# Neural-network predictions for materials that may not exist (not calculations)

formula	space group	theory	result
Ga8V7O24(LaO3)F	P1	ML-hybrid DFT (HSE06)	magnetisation 0.118 T
La3Mg7Si4	C2/m	ML-DFT (r2SCAN)	daylight through a 10 nm film 21.4 %